compound & symmetry & case & method & remark & result \\
\hline
I41md NbP(001) on Fm-3m Li3Sb(110), fit 4 & - & - & ML-r²SCAN+rVV10 with HSE06 band edges & this method failed a lab check & barrier height Φ_Bn 0.46 eV \\
ThNb3SiOs2C3 & Cmc21 & (100) surface & ML-r²SCAN & - & electron work function 3.81 eV \\